Estimates from a network trained on simulations for possibly hypothetical materials (not calculations)

ML-DFT (r2SCAN) run on FeIrS₄ (space group No. 123) finished: minimum unscreened plasma frequency = 1.85 eV
ML-DFT (r2SCAN) run on Ni5Zn2SiB2 (space group P4/mbm) finished: minimum unscreened plasma frequency = 3.30 eV
ML-DFT (r2SCAN) run on ScAg4In6 (space group P-6m2) finished: minimum unscreened plasma frequency = 4.04 eV
ML-DFT (r2SCAN) run on Au₂Nb₃Ti₃ (space group No. 155) finished: minimum unscreened plasma frequency = 2.50 eV
ML-DFT (r2SCAN) run on Mg₂RhSn₈ (space group No. 123) finished: minimum unscreened plasma frequency = 4.47 eV
ML-DFT (r2SCAN) run on Ni₂S (space group No. 189) finished: minimum unscreened plasma frequency = 2.69 eV
ML-DFT (r2SCAN) run on HfPtSi₂ (space group No. 123) finished: minimum unscreened plasma frequency = 4.04 eV
ML-DFT (r2SCAN) run on Ag₁₄AuZn (space group No. 38) finished: minimum unscreened plasma frequency = 7.24 eV
ML-DFT (r2SCAN) run on Y2Ga2Si (space group C2/m) finished: minimum unscreened plasma frequency = 2.57 eV
ML-DFT (r2SCAN) run on Cu₃Mo₂Pd₅Si₃Sn₂ (space group No. 111) finished: minimum unscreened plasma frequency = 2.00 eV
ML-DFT (r2SCAN) run on CaMgNi₅Si₂ (space group No. 123) finished: minimum unscreened plasma frequency = 3.23 eV
ML-DFT (r2SCAN) run on Bi₉Ge₁₄LaY₃₅ (space group No. 164) finished: minimum unscreened plasma frequency = 1.27 eV
ML-DFT (r2SCAN) run on Y4Al8In7Si4Pd6 (space group P-3m1) finished: minimum unscreened plasma frequency = 1.97 eV
ML-r2SCAN+rVV10 run on IrMgSb₆ (space group No. 12) finished: minimum unscreened plasma frequency = 2.08 eV
ML-DFT (r2SCAN) run on Ag₄AuBaSr₂Zn (space group No. 65) finished: minimum unscreened plasma frequency = 3.11 eV
ML-DFT (r2SCAN) run on Hf₃Pd₂Se₈ (space group No. 12) finished: minimum unscreened plasma frequency = 0.81 eV
ML-DFT (r2SCAN) run on In₁₆La₄Pt₃ (space group No. 123) finished: minimum unscreened plasma frequency = 2.11 eV
ML-r2SCAN+rVV10 run on As₃FeRaTl (space group No. 63) finished: minimum unscreened plasma frequency = 0.90 eV
ML-DFT (r2SCAN) run on Hf₃HoSi₄ (space group No. 13) finished: minimum unscreened plasma frequency = 2.71 eV
ML-DFT (r2SCAN) run on C₅TaTi₂W₂ (space group No. 166) finished: minimum unscreened plasma frequency = 4.86 eV
ML-DFT (r2SCAN) run on In₁₂Ir₂Rh₉Sr₅Zr₆ (space group No. 187) finished: minimum unscreened plasma frequency = 1.55 eV
ML-DFT (r2SCAN) run on C₄Rh₁₃Y₄ (space group No. 65) finished: minimum unscreened plasma frequency = 2.85 eV
ML-DFT (r2SCAN) run on SrZn₄ (space group No. 166) finished: minimum unscreened plasma frequency = 4.44 eV
ML-DFT (r2SCAN) run on Al₁₆B₄La₂Mo₅Y₂ (space group No. 69) finished: minimum unscreened plasma frequency = 1.92 eV
ML-DFT (r2SCAN) run on LaNi2In2 (space group P4/nmm) finished: minimum unscreened plasma frequency = 3.06 eV
ML-DFT (r2SCAN) run on Ga₂Ir₃Mg₂ (space group No. 166) finished: minimum unscreened plasma frequency = 3.43 eV
ML-DFT (r2SCAN) run on AuCo₃S₈Sn₂ (space group No. 44) finished: minimum unscreened plasma frequency = 0.64 eV
ML-DFT (r2SCAN) run on Pt₂ThZn₈ (space group No. 1) finished: minimum unscreened plasma frequency = 2.90 eV
ML-DFT (r2SCAN) run on As₄Ni₂Sr₃ (space group No. 12) finished: minimum unscreened plasma frequency = 1.28 eV
ML-DFT (r2SCAN) run on Co₃CrNb₄RhZr₄ (space group No. 164) finished: minimum unscreened plasma frequency = 2.33 eV
ML-DFT (r2SCAN) run on La₃PtRu₃ (space group No. 194) finished: minimum unscreened plasma frequency = 2.10 eV
ML-DFT (r2SCAN) run on Ag₂NiSr₃ (space group No. 15) finished: minimum unscreened plasma frequency = 2.20 eV